Task: estimate the ML-r2SCAN+rVV10 result for neutral V_Sb in trigonal GaInSbSe in P-3m1 (Sb-rich conditions).
Answer: ΔEf 2.09 eV